Predictions of a model fitted to DFT for materials that may not exist (not calculations).

1. ScHf7O16 (Fm-3m): ML-r2SCAN+rVV10 shear modulus 105 GPa